TiNiSO₆(0001) (space group P312) by ML-r2SCAN+U => valence band maximum below the vacuum level 7.15 eV
Si₂O₇Ga₂(101̄0) (space group P321) by ML-r²SCAN => valence band maximum below the vacuum level 8.29 eV
Sm7Mo7O30 (space group R-3), (0001) surface by ML-r2SCAN+U+rVV10 (remark: 4f levels left out) => valence band maximum below the vacuum level 5.30 eV
BaAlAuSe₄(103) (space group I4̄) by ML-r²SCAN => valence band maximum below the vacuum level 5.39 eV
K₃AsO₄(310) (space group Pbcn) by ML-r2SCAN+rVV10 => valence band maximum below the vacuum level 4.57 eV
Fe₅V₄O₁₆(11̄0) (space group P1̄) by ML-r²SCAN => valence band maximum below the vacuum level 5.51 eV
Ga₄ZnSe₅(011̄2) (space group P3̄m1) by ML-r²SCAN => valence band maximum below the vacuum level 5.56 eV
SrMg2O3 (space group C2/m), (001) surface by ML-r²SCAN => valence band maximum below the vacuum level 3.02 eV
Eu₂Si₅N₈(120) (space group Pmn2₁) by ML-r²SCAN => valence band maximum below the vacuum level 2.94 eV
AuAg₂AsSe₄(001) (space group P2₁) by ML-r²SCAN => valence band maximum below the vacuum level 5.40 eV
SrMg2S3 (space group C2/m), (100) surface by ML-r2SCAN+rVV10 => valence band maximum below the vacuum level 5.12 eV
CdCN₂(110) (space group I4̄2d) by ML-r2SCAN+rVV10 => valence band maximum below the vacuum level 5.97 eV
Mg₂GeO₄(116) (space group I4/mmm) by ML-r2SCAN+U => valence band maximum below the vacuum level 6.63 eV
Ac₅C₂Br₉(011) (space group P1̄) by ML-r²SCAN => valence band maximum below the vacuum level 4.59 eV
CuF3 (space group C2/m), (131) surface by ML-r2SCAN+rVV10 => valence band maximum below the vacuum level 9.49 eV
Cs2LiScAs2 (space group Ibam), (010) surface by ML-r2SCAN+rVV10 => valence band maximum below the vacuum level 1.54 eV